Q: What does ML-DFT (r2SCAN) give for Hf₄PtTa₅ (#123)?
A: The single-crystal elastic constant C44 is 73.6 GPa.

Task: estimate the ML-DFT (r2SCAN) result for InY₂Zn₃ (#99).
Answer: single-crystal elastic constant C44 46.6 GPa

Task: estimate the ML-DFT (r2SCAN) result for Y2IrPdP2O2 (P-4m2).
Answer: single-crystal elastic constant C44 34.4 GPa

Task: estimate the ML-DFT (r2SCAN) result for Ca₃Ti (#194).
Answer: single-crystal elastic constant C44 11.6 GPa

Q: What does ML-DFT (r2SCAN) give for Mg2RhGa (Fm-3m)?
A: The single-crystal elastic constant C44 is 65.4 GPa.

Task: estimate the ML-r2SCAN+rVV10 result for Mg₃Sc₂Se₆ (#146).
Answer: single-crystal elastic constant C44 21.5 GPa

Q: What does ML-DFT (r2SCAN) give for Ag₉PuTi₂ (#166)?
A: The single-crystal elastic constant C44 is 28.9 GPa.

Task: estimate the ML-DFT (r2SCAN) result for O₃Tb₂ (#148).
Answer: single-crystal elastic constant C44 60.4 GPa

Q: What does ML-DFT (r2SCAN) give for PtTaTi (#225)?
A: The single-crystal elastic constant C44 is 84.2 GPa.

Q: What does ML-r2SCAN+U give for NaO₁₁P₃Sn₂ (#15)?
A: The single-crystal elastic constant C44 is 34.3 GPa.

Task: estimate the ML-r2SCAN+rVV10 result for TlLuS2 (R-3m).
Answer: single-crystal elastic constant C44 32.5 GPa

Task: estimate the ML-DFT (r2SCAN) result for AlBGaIr (#216).
Answer: single-crystal elastic constant C44 90.9 GPa

Q: What does ML-DFT (r2SCAN) give for Cr12SiGe3W8 (P2/m)?
A: The single-crystal elastic constant C44 is 131.7 GPa.

Task: estimate the ML-r2SCAN+U result for CrGa₁₉O₃₀ (#1).
Answer: single-crystal elastic constant C44 93.8 GPa

Task: estimate the ML-DFT (r2SCAN) result for BaGa₂Ni₆ (#123).
Answer: single-crystal elastic constant C44 53.6 GPa

Task: estimate the ML-DFT (r2SCAN) result for ThRu3N (Cm).
Answer: single-crystal elastic constant C44 94.7 GPa

Task: estimate the ML-DFT (r2SCAN) result for Sr2Ca2Mg3 (Cmmm).
Answer: single-crystal elastic constant C44 16.8 GPa

Task: estimate the ML-DFT (r2SCAN) result for YbCuBi (P63mc).
Answer: single-crystal elastic constant C44 38.1 GPa

Q: What does ML-r2SCAN+rVV10 give for C₂₈H₁₈Y₂Br₄O₁₆S₂ (#2)?
A: The single-crystal elastic constant C44 is 9.3 GPa.

Task: estimate the ML-DFT (r2SCAN) result for Ba2Ag2SeSF2 (P4mm).
Answer: single-crystal elastic constant C44 29.0 GPa

Q: What does ML-DFT (r2SCAN) give for AgCuMg₃PtY₃ (#174)?
A: The single-crystal elastic constant C44 is 35.5 GPa.

Q: What does ML-DFT (r2SCAN) give for Sb₃Ti₄ (#220)?
A: The single-crystal elastic constant C44 is 49.8 GPa.

Q: What does ML-DFT (r2SCAN) give for Ag₂O₃Sr₂ (#12)?
A: The single-crystal elastic constant C44 is 19.3 GPa.

Q: What does ML-DFT (r2SCAN) give for LuNiZn₄ (#63)?
A: The single-crystal elastic constant C44 is 45.0 GPa.